## KTaO3/PbSnO3 interface, pseudomorphic on YGa0.25Lu0.75O3(001)
an ML model of a dielectric-dependent hybrid + SOC results
remark: this method failed a lab check
Ev(KTaO3) - Ev(PbSnO3): -0.60 eV

## NaTa0.5Sb0.5O3/NaNbO3 interface, pseudomorphic on SrGeO3(001)
an ML model of a dielectric-dependent hybrid + SOC results
remark: this method failed a lab check
Ev(NaTa0.5Sb0.5O3) - Ev(NaNbO3): -0.55 eV